{"compound": "Sr2Mg4O7Cl", "space_group": "P-1", "method": "ML-HSE06", "predicted band gap [eV]": 3.3}
{"compound": "In3GaSb4", "space_group": "Fm-3c", "method": "ML-HSE06+D3", "predicted band gap [eV]": 0.0}
{"compound": "RbBr2", "space_group": "I4/mmm", "method": "ML-G0W0 with spin-orbit coupling", "predicted band gap [eV]": 3.7}
{"compound": "PtHf3S8", "space_group": "R-3m", "method": "ML-HSE06", "predicted band gap [eV]": 1.5}
{"compound": "DyCuS2", "space_group": "Pnma", "method": "ML-GW (G0W0 from r²SCAN)", "remark": "4f levels left out", "predicted band gap [eV]": 2.4}
{"compound": "Ni9W12(OH)2S24F16", "space_group": "P3", "method": "ML-HSE06", "predicted band gap [eV]": 1.7}
{"compound": "KHf(SO4)2", "space_group": "P21/c", "method": "ML-HSE06", "predicted band gap [eV]": 5.3}
{"compound": "rock-salt AmP", "method": "ML-HSE06", "predicted band gap [eV]": 0.0}
{"compound": "CaTiO3", "space_group": "Pm-3m", "method": "ML-HSE06", "predicted band gap [eV]": 3.5}
{"compound": "BiSc2O7", "space_group": "P21", "method": "ML-HSE06", "predicted band gap [eV]": 1.7}
{"compound": "La2Tc2O7", "space_group": "Fd-3m", "method": "ML-HSE06", "predicted band gap [eV]": 2.8}
{"compound": "C4H14Cl2NO8Lu", "space_group": "P21", "method": "ML-HSE06", "predicted band gap [eV]": 6.9}
{"compound": "RbLiSe", "space_group": "P4/nmm", "method": "ML-GW (G0W0 from r²SCAN)", "predicted band gap [eV]": 4.4}
{"compound": "Sr7Mg2P6O24", "space_group": "P21/m", "method": "ML-HSE06", "predicted band gap [eV]": 7.0}
{"compound": "MnZnPd2F12", "space_group": "C2/m", "method": "ML-HSE06", "predicted band gap [eV]": 2.2}
{"compound": "Mg2BN2F", "space_group": "P-6m2", "method": "ML-HSE06", "predicted band gap [eV]": 3.6}
{"compound": "K2Na2C3N2O2", "space_group": "P21", "method": "ML-DD-RSH-CAM", "predicted band gap [eV]": 7.9}
{"compound": "SrEu7U4O20", "space_group": "P3m1", "method": "ML-HSE06", "predicted band gap [eV]": 0.0}
{"compound": "BaAl2As2", "space_group": "P21/c", "method": "ML-HSE06", "predicted band gap [eV]": 1.7}
{"compound": "SrLuGe4N7", "space_group": "P41", "method": "ML-HSE06", "predicted band gap [eV]": 3.7}
{"compound": "BaGe2P2", "space_group": "R-3m", "method": "ML-HSE06", "predicted band gap [eV]": 0.0}
{"compound": "Ca7Bi2S10", "space_group": "P1", "method": "ML-HSE06", "predicted band gap [eV]": 2.2}
{"compound": "BaMo2O6", "space_group": "Cmce", "method": "ML-HSE06", "predicted band gap [eV]": 0.6}
{"compound": "Be3CoScO6", "space_group": "R-3c", "method": "ML-HSE06", "predicted band gap [eV]": 4.5}